Predictions of a model fitted to DFT (not first-principles results).

NaCaAs in P4/nmm, tetragonal by ML-hybrid DFT (HSE06) → αe 11.7 Å³ per formula unit
CsNb(PO4)2 in C2/m, monoclinic by ML-hybrid DFT (HSE06) → αe 18.2 Å³ per formula unit
InBiCN2O2 in P-3m1 by ML-r2SCAN and HSE06 → αe 13.3 Å³ per formula unit
Sr6Hf5Zr3Ge4O30 in P2_1, monoclinic by ML-DFT (r2SCAN) → αe 62.0 Å³ per formula unit
Ca6Zn2MoW3O20 in Pc by ML-hybrid DFT (HSE06) → αe 39.8 Å³ per formula unit
Sr14TiSiN12 in P-6m2, hexagonal by ML-DFT (r2SCAN) → αe 72 Å³ per formula unit
Lu2SO5 in Pnma, orthorhombic by ML-hybrid DFT (HSE06) → αe 10.5 Å³ per formula unit
Ca2SiF8 in I4_1/a, tetragonal by ML-hybrid DFT (HSE06) → αe 8.1 Å³ per formula unit
Sr2GaNbO6 in I4/m, tetragonal by ML-DFT (r2SCAN) → αe 15.6 Å³ per formula unit
La2ScSbO6 in R-3, rhombohedral by ML-hybrid DFT (HSE06) → αe 19.3 Å³ per formula unit
Ba6NiRu2O12 in C2/m by ML-hybrid DFT (HSE06) → αe 45.1 Å³ per formula unit
Mg3BeCd4Se8 in Pmc2_1, orthorhombic by ML-DFT (r2SCAN) → αe 52.5 Å³ per formula unit
Ag3NbO4 in P4_122, tetragonal by ML-hybrid DFT (HSE06) → αe 15.9 Å³ per formula unit
MgC4N6 in Pnma, orthorhombic by ML-hybrid DFT (HSE06) → αe 13.2 Å³ per formula unit
Rb8Cd4Tc3F28 in P-3m1, trigonal by ML-hybrid DFT (HSE06) → αe 44.3 Å³ per formula unit
Y3AlVS7 in P6_3, hexagonal by ML-hybrid DFT (HSE06) → αe 37.4 Å³ per formula unit